GaPSe3S (P1) by ML-r²SCAN+rVV10 shifted to the HSE06 gap => ideal solar cell efficiency for a 0.5 μm thick absorber with direct absorption only 3 %
InTlVF6 (P312) by ML-r²SCAN+U shifted to the HSE06 gap => ideal solar cell efficiency for a 0.5 μm thick absorber with direct absorption only 1 %
monoclinic Cs4AlAgP2 (C2/m) by ML-r²SCAN+rVV10 shifted to the HSE06 gap => ideal solar cell efficiency for a 0.5 μm thick absorber with direct absorption only 22 %
tetragonal CdZnSi2P4 (I-4) by ML-r²SCAN shifted to the HSE06 gap => ideal solar cell efficiency for a 0.5 μm thick absorber with direct absorption only 9 %
Mg12Zn8O5F30 (P42/nmc) by ML-r²SCAN shifted to the HSE06 gap => ideal solar cell efficiency for a 0.5 μm thick absorber with direct absorption only 0 %
monoclinic Sr2Bi2O2Te3 (C2/m) by ML-r²SCAN+rVV10 shifted to the HSE06 gap => ideal solar cell efficiency for a 0.5 μm thick absorber with direct absorption only 27 %
RbTaN2 (I-42d) by ML-r²SCAN shifted to the HSE06 gap => ideal solar cell efficiency for a 0.5 μm thick absorber with direct absorption only 3 %
Cs6MnCl8 (Fm-3m) by ML-r²SCAN+rVV10 shifted to the HSE06 gap => ideal solar cell efficiency for a 0.5 μm thick absorber with direct absorption only 0 %